Machine-learning estimates, not calculations

1. zinc-blende GaAs (space group F-43m), Fe on Ga's site next to a vacancy of Ga: ML-HSE06 hybrid DFT association energy (energy cost of separating the pair) for EF at midgap 0 eV
2. tetragonal strontium titanium trioxide (space group I4/mcm, tetragonal), K-Ni pair (K_i–Ni_i): surrogate HSE06 hybrid DFT association energy (energy cost of separating the pair) for (K_i-Ni_i)••• from K_i• + Ni_i•• -0.07 eV
3. hexagonal lanthanum sesquioxide, C-Y pair (C_La–Y_La): ML-HSE06 hybrid DFT association energy (energy cost of separating the pair) for (C_La-Y_La)• from C_La• + Y_La× 0.38 eV
4. bixbyite In2O3 (space group Ia-3), B on In's site next to Te on O's site: ML-HSE06 hybrid DFT association energy (energy cost of separating the pair) for (B_In-Te_O)•••••• from B_In× + Te_O•••••• 2.29 eV
5. zinc-blende indium monophosphide, Na-vacancy pair (Na_In–v_In): estimated HSE06 hybrid DFT association energy (energy cost of separating the pair) for neutral defects 1.48 eV
6. β-trisilicon tetranitride, Zr-Cr pair (Zr_Si–Cr_i): ML-predicted HSE06 hybrid DFT association energy (energy cost of separating the pair) for (Zr_Si-Cr_i)• from Zr_Si× + Cr_i• 0.57 eV
7. wurtzite gallium mononitride (space group P63mc, hexagonal), W-Fe pair (W_Ga–Fe_i): ML-predicted HSE06 hybrid DFT association energy (energy cost of separating the pair) for (W_Ga-Fe_i)••• from W_Ga•• + Fe_i• -0.56 eV
8. HfZrO4 (space group Pc), Br on O's site next to interstitial H, an ordered alloy: ML-HSE06 hybrid DFT association energy (energy cost of separating the pair) for (Br_O-H_i)× from Br_O• + H_i′ 0.54 eV